Compound & Space group & Method & Average hole effective mass [m_e] \\
\hline
Cl$_2$InO$_4$F & C2/m, monoclinic & an ML model of a calculation of effective masses (r2SCAN on HSE06's structure, without spin-orbit coupling) & 4.6 \\